1. Pd5O4 (palladium oxide) [P21/c], neutral O vacancy (V(O)), O-rich limit: ML-r2SCAN defect formation energy 2.29 eV
2. Tl2Te2O7 [P1], neutral O vacancy, O-rich: ML-r2SCAN defect formation energy 1.22 eV
3. Sr2Cd2P2Se [R-3m], neutral Se vacancy (V(Se)), Se-rich limit: ML-r2SCAN defect formation energy 5.05 eV
4. Sc5PdH4 (scandium palladium hydride) [P4/mmm], neutral H vacancy (V(H)), H-rich limit: ML-r2SCAN defect formation energy 1.54 eV
5. Ca-In-Bi compound CaInBi [Pnma], neutral In vacancy (V(In)), In-rich limit: ML-r2SCAN+rVV10 defect formation energy 0.20 eV
6. PrMn2Si6 (praseodymium manganese silicide) [Immm], neutral Pr vacancy (V(Pr)), Pr-rich limit: ML-r2SCAN defect formation energy 3.82 eV
7. SbS [P-3m1], neutral Sb vacancy, Sb-rich: ML-r2SCAN+rVV10 defect formation energy 0.31 eV
8. Ba2MgC6O6N6 [R-3], neutral N vacancy, N-rich: ML-r2SCAN defect formation energy 3.94 eV
9. Ni-Ga compound Ni13Ga2 [P-1], neutral Ga vacancy (V(Ga)), Ga-rich limit: ML-r2SCAN defect formation energy 2.34 eV
10. Ge(SeO3)2 [P21/c], neutral Ge vacancy (V(Ge)), Ge-rich limit: ML-r2SCAN defect formation energy 10.22 eV
11. Nb3Rh3Ir2 [Pmmm], neutral Nb vacancy, Nb-rich: ML-r2SCAN defect formation energy 2.76 eV
12. Ba-Rh-Zn compound BaRh3Zn2 [P6/mmm], neutral Zn vacancy (V(Zn)), Zn-rich limit: ML-r2SCAN defect formation energy 2.05 eV